Compound, Space group, System, Theory, Defect formation energy [eV]
tetragonal MnLaSb2, #129, "neutral V_Mn, Mn-rich chemical potentials", ML-r2SCAN, 0.55
tetragonal Fe8Ta, #139, "neutral V_Fe, Fe-rich chemical potentials", ML-r2SCAN, 1.83